Output of a DFT surrogate.

We ran ML-DFT-r2SCAN on a neutral H vacancy in C10H12O8 [P-1] (H-rich) and found that its defect formation energy is 2.05 eV.
When a neutral In vacancy (V$_{\mathrm{In}}$) in Ag$_5$InSe [P4/mmm] (indium-rich environment) is calculated with ML-DFT-r2SCAN, the defect formation energy is 0.98 eV.
When a neutral Mg vacancy (V$_{\mathrm{Mg}}$) in Ba$_5$Ca$_5$MgZn$_8$Ga [R$\bar{3}$] (magnesium-rich environment) is calculated with ML-DFT-r2SCAN, the defect formation energy is 0.62 eV.
We ran ML-DFT-HSE06 on a neutral Te vacancy (V$_{\mathrm{Te}}$) in CdBe$_2$Te$_3$ [Cc] (tellurium-rich environment) and found that its defect formation energy is 2.84 eV.
When a neutral O vacancy (V$_{\mathrm{O}}$) in NiMn$_3$Ru$_4$(BO$_3$)$_8$ [P1] (oxygen-rich environment) is calculated with ML-DFT-r2SCAN, the defect formation energy is 4.02 eV.
When a neutral Fr vacancy (V$_{\mathrm{Fr}}$) in Fr$_2$KCuF$_6$ [Fm$\bar{3}$m] (francium-rich environment) is calculated with ML-r²SCAN+rVV10, the defect formation energy is 7.39 eV.
We ran ML-r²SCAN+U on a neutral Mn vacancy (V$_{\mathrm{Mn}}$) in manganese molybdate [Pnma] (manganese-rich environment) and found that its defect formation energy is 5.10 eV.
When a neutral Mg vacancy (V$_{\mathrm{Mg}}$) in ilmenite MgIrO$_3$ (magnesium-rich environment) is calculated with ML-DFT-r2SCAN, the defect formation energy is 5.87 eV.
When a neutral O vacancy (V$_{\mathrm{O}}$) in CoPt$_2$O [C2/m] (oxygen-rich environment) is calculated with ML-DFT-r2SCAN, the defect formation energy is 1.83 eV.
When a neutral Al vacancy (V$_{\mathrm{Al}}$) in NiPd$_5$Al$_2$ [Pmmm] (aluminum-rich environment) is calculated with ML-DFT-r2SCAN, the defect formation energy is 3.23 eV.
We ran ML-DFT-r2SCAN on a neutral O vacancy in Zn2TiO4 [Pnma] (O-rich) and found that its defect formation energy is 4.87 eV.
When a neutral Pd vacancy in La3Ta2Si5Pd30 [Cmmm] (Pd-rich) is calculated with ML-DFT-r2SCAN, the defect formation energy is 0.94 eV.
When a neutral P vacancy in Ru2PS3 [P21] (P-rich) is calculated with ML-DFT-r2SCAN, the defect formation energy is 2.74 eV.
When a neutral Cr vacancy (V$_{\mathrm{Cr}}$) in Cr$_3$Se$_4$ [C2/m] (chromium-rich environment) is calculated with ML-DFT-r2SCAN, the defect formation energy is 1.14 eV.
When a neutral Sc vacancy (V$_{\mathrm{Sc}}$) in ScPt [Pmma] (scandium-rich environment) is calculated with ML-DFT-r2SCAN, the defect formation energy is 2.92 eV.
When a neutral S vacancy (V$_{\mathrm{S}}$) in La$_2$ZnS$_4$ [Fd$\bar{3}$m] (sulfur-rich environment) is calculated with ML-r²SCAN+rVV10, the defect formation energy is 3.15 eV.